Compound & Method & VBO (Y$_{2}$O$_{3}$ − TiO$_{2}$) [eV] \\
\hline
TiO$_{2}$(101) (I4$_{1}$/amd) covered by cubic Y$_{2}$O$_{3}$(110) & ML-r2SCAN+rVV10 with HSE06 band edges & 0.18 \\